# Approximate values from a learned model (not simulated directly)

When the Zn6Sc2Ca16O25(010) surface (space group P1, No. 1) is calculated with ML-r2SCAN meta-GGA, the surface energy is 0.96 J/m2.